| Formula | Space group | Case | Method | Remark | Result |
|---|---|---|---|---|---|
| GaVSi22O48 | C2 | - | ML-DFT-r2SCAN | - | estimated band gap 2.9 eV |
| Hg₀.₆₈₇₅Cd₀.₀₆₂₅Mg₀.₂₅S₀.₆₈₇₅Te₀.₃₁₂₅/Ga₀.₈₁₂₅Al₀.₁₈₇₅Sb heterostructure, pseudomorphic on ZnTe(110) | - | - | ML-HSE06 + spin-orbit coupling | this method failed a lab check | hole barrier from the first layer into the second -1.0 eV |
| Bi₄As₈O₂₁ | No. 2 | - | ML-r2SCAN+U | - | mean electron mass 1.8 m_e |
| HfCuSn intermetallic | No. 186 | - | ML-DFT-r2SCAN | - | shear modulus 61 GPa |
| monolayer BiOCl on Os(0001) | - | - | ML-r2SCAN+rVV10 with HSE06 band edges | this method failed a lab check | electron barrier -0.1 eV |
| SrTiO₃/Na₀.₅K₀.₅SbO₃ heterostructure, pseudomorphic on NdScO₃(001) | - | - | an ML model of a dielectric-dependent hybrid + spin-orbit coupling | this method failed a lab check | hole barrier from the first layer into the second 0.7 eV |
| iridium | No. 225 | isolated Ca impurity | ML-DFT-r2SCAN | - | heat of solution from its element 0.8 eV |
| glassy titanium boron oxide (B/(Ti+B) = 0.15) | - | - | ML-r2SCAN+rVV10 | a learned potential made the glass | Young's modulus 113 GPa |
| Sr₀.₅Ba₀.₅HfO₃/Ba₀.₅Sr₀.₅Zr₀.₂₅Hf₀.₇₅O₃ heterostructure, pseudomorphic on KTaO₃(001) | - | - | an ML model of a dielectric-dependent hybrid + spin-orbit coupling | this method failed a lab check | electron barrier from the first layer into the second -0.1 eV |
| S₆O₁₈ | No. 2 | - | ML-DFT-r2SCAN | - | static permittivity 4.5 |
| Hf₃Zn₂S₄O₄ | No. 8 | - | ML-DFT-r2SCAN | - | mean electron mass 0.9 m_e |
| glassy ZrMgTiOx (Zr:Mg:Ti = 63:30:7) | - | - | ML-r2SCAN+rVV10 | a learned potential made the glass | density 4.8 g/cm³ |